triclinic strontium magnesium fluoride (Sr2Mg7F18) in P-1 by ML-r²SCAN → me* 0.55 m_e
rhombohedral potassium magnesium cadmium arsenide (KMg2Cd2As3) in R-3m by ML-r2SCAN+rVV10 → me* 0.089 m_e